Surrogate-model predictions

Crystal & Method & Remark & Work of separation [J/m²] \\
\hline
hexagonal WN(10$\bar{1}$0)/monoclinic CaAl$_4$O$_7$(100) junction & ML-predicted r²SCAN+rVV10 & this method failed a lab check: work of separation & 0.92 \\
Fd-3m Si(100) on I-4 ZnAl2Se4(001) & ML-predicted r²SCAN+rVV10 & - & 0.94 \\
cubic AuZn(111)/cubic CdSe(110) junction & ML-predicted r²SCAN+rVV10 & this method failed a lab check: work of separation & 0.94 \\
cubic Ni(100)/rhombohedral PtTe(0001) junction & ML-predicted r²SCAN+rVV10 & - & 2.23 \\
hexagonal Pd$_2$Si(11$\bar{2}$1)/tetragonal TiAl(101) junction & ML-predicted r²SCAN+rVV10 & - & 3.56 \\
hexagonal ZrB$_2$(0001)/cubic HoMg(100) junction & ML-predicted r²SCAN+rVV10 & - & 4.14 \\
I4/mcm Ba3SiO5(001) on P21/c TaON(100) & ML-predicted r²SCAN+rVV10 & - & 1.59 \\
R-3m MoB2(10-11) on Fm-3m TiC(100) & ML-predicted r²SCAN+rVV10 & - & 4.17 \\
orthorhombic YSi(010)/rhombohedral Ti$_2$O$_3$(0001) junction & ML-predicted r²SCAN+rVV10 & - & 2.16 \\
tetragonal TiAl(110)/tetragonal MoO$_2$(100) junction & ML-predicted r²SCAN+rVV10 & - & 2.79 \\
hexagonal Co(0001)/cubic YPtSb(110) junction & ML-predicted r²SCAN+rVV10 & this method failed a lab check: work of separation & 2.61 \\
cubic FeNi$_3$(100)/cubic YSb(100) junction & ML-predicted r²SCAN+rVV10 & - & 2.43 \\
I-4 Ni3P(110) on P-3m1 CaZn2As2(0001) & ML-predicted r²SCAN+rVV10 & this method failed a lab check: work of separation & 1.47 \\
orthorhombic Bi$_2$Al$_4$O$_9$(100)/cubic Cu$_3$TaSe$_4$(110) junction & ML-predicted r²SCAN+rVV10 & - & 1.23 \\
orthorhombic La$_3$TaO$_7$(001)/tetragonal Bi$_2$O$_2$Se(101) junction & ML-predicted r²SCAN+rVV10 & - & 0.98 \\
cubic LaCd(111)/trigonal MgO$_2$H$_2$(0001) junction & ML-predicted r²SCAN+rVV10 & this method failed a lab check: work of separation & 0.98 \\